Zr8O3N4 (C2/m, No. 12), neutral nitrogen monovacancy, N-rich conditions
functional: ML-r2SCAN
formation enthalpy: 3.45 eV

RbGaS2 (C2/c)
functional: ML-r2SCAN+rVV10
me*: 0.34 m_e

RhTe (P-3m1, No. 164), (0001) slab
functional: ML-r2SCAN+D4
E_surf: 0.19 J m⁻²

MnCoPd12Au (P63mc, No. 186)
functional: ML-r2SCAN
plasma energy: 4.54 eV

Ca2PtAl2B3 (R3m, No. 160)
functional: ML-r2SCAN
estimated band-gap energy: 0.00 eV

Hf4Ti2AgS3N7 (P4/nmm, No. 129)
functional: ML-r2SCAN
estimated band-gap energy: 0.00 eV

junction between InAlP (In content 87.5%) and Al0.9375Ga0.0625As0.6875Sb0.3125 grown on InAs0.9375P0.0625(110)
functional: ML-HSE06+SOC
remark: this method failed a lab check
valence band offset ΔEv (positive if lower in the second layer): -0.36 eV

C49-TiSi2/β-Ga2O3(100) Schottky junction
functional: ML-r2SCAN
interface energy per unit area: -1.55 J m⁻²

Mo4PdAu3C2 (P-3m1, No. 164)
functional: ML-r2SCAN
bulk modulus K: 216 GPa

AcSc2V4 (Pnma, No. 62)
functional: ML-r2SCAN
formation enthalpy: 0.13 eV atom⁻¹

junction between PbHf0.25Ti0.75O3 and LaAl0.75Sc0.25O3 grown on LSAT(001)
functional: an ML model of a dielectric-dependent hybrid+SOC
remark: this method failed a lab check
valence band offset ΔEv (positive if lower in the second layer): 1.21 eV

junction between ZnCdSe (Zn content 43.75%) and InAlAs (In content 31.25%) grown on InP(110)
functional: ML-HSE06+SOC
remark: this method failed a lab check
conduction band offset ΔEc (positive if lower in the first layer): 0.61 eV

Ba2WO5 (Pnma, No. 62), paired Ba-on-W and W-on-Ba antisites, charge: 0
functional: ML-r2SCAN
formation energy of a close antisite pair: 6.58 eV

Cu2O(111) grown on Sm2O2Te(103)
functional: ML-r2SCAN+rVV10 with HSE06 band edges
remark: 4f levels left out
valence band offset ΔEv (positive if lower in the substrate): -0.19 eV

Nb3Sn (Pm-3n, No. 223), (211) slab
functional: ML-r2SCAN
vacuum work function: 3.94 eV

Rh3GaB (R-3, No. 148), (10-17) slab
functional: ML-r2SCAN
E_surf: 1.89 J m⁻²

SrAu (Fm-3m)
functional: ML-r2SCANh
remark: without LO-TO splitting
top zone-centre optical mode: 105 cm-1

Ac2Ir2O7 (Fd-3m, No. 227), neutral oxygen monovacancy, O-rich conditions
functional: ML-PBEsol
formation enthalpy: 3.55 eV

a-SiHfOx (Si:Hf = 81:19)
functional: ML-r2SCAN
remark: a learned potential made the glass
ΔE_form: -2.97 eV atom⁻¹

CoSn2/InGaP2(001) Schottky junction
functional: ML-r2SCAN
interface energy per unit area: 0.61 J m⁻²

amorphous silicon yttrium lanthanum oxynitride (Si0.74Y0.15La0.11O0.935N0.623)
functional: ML-HSE06
remark: a learned potential made the glass
estimated Eg (with band tails): 4.41 eV

LaLuO3/PbSnO3 on BaZr0.75Sn0.25O3(001)
functional: an ML model of a dielectric-dependent hybrid+SOC
remark: this method failed a lab check
valence band offset ΔEv (positive if lower in the second layer): -0.15 eV

Li3MgGa3Si6SnN14 (I-42m, No. 121)
functional: ML-r2SCAN+rVV10
bulk modulus K: 184 GPa

CsAs4O6Cl (P6/mmm, No. 191)
functional: ML-r2SCAN and r2SCAN+rVV10
low-frequency dielectric constant: 10.1